Estimates, from a fitted model

# ML-estimated Debye temperature [kelvin]; ML-estimated modulus of compression [GPa]; ML-estimated hardness [gigapascals]; ML-estimated highest phonon frequency [cm^-1]; ML-estimated enthalpy of formation ΔH_f [eV per atom]
Ce-Ru-In compound CeRuIn 200, 89, 4.18, 213, -0.53
Ti-Ni-Ga compound Ti3Ni0.6Ga0.4 394, 126, 7.4, 314, -0.28
Nb4Cr2Si5 (niobium chromium silicide) 539, 193, 13.2, 482, -0.58
As1 Fe1 N1 Na3 O7 373, 50, 1.94, 1147, -1.5
SmCo0.38Zr0.57Sb (samarium cobalt zirconium antimonide) 265, 84, 4.78, 212, -1.0
Ti4CrB5 (titanium chromium boride) 924, 222, 24.3, 787, -0.9
La5P3 (lanthanum phosphide) 250, 68, 3.64, 252, -1.3
LuAuNi4 312, 165, 4.90, 309, -0.38
Sr3Ta2CdO9 365, 140, 7.5, 849, -3.1
Cs0.83Fe1.02Co0.7Se2 (cesium iron cobalt selenide) 169, 24.0, 2.06, 306, -0.74
S1 Si1 Te1 165, 16.1, 1.44, 559, -0.48
Ce-V-Ga compound CeVGa 252, 71, 4.44, 263, -0.41
In9Fe2P (indium iron phosphide) 215, 71, 2.48, 271, -0.08
TaSe1.64S0.36 200, 49.3, 2.98, 344, -1.0
YbP2Rh2 315, 165, 7.3, 454, -1.1
Ge0.5Ti0.5O2 675, 215, 11.1, 859, -2.6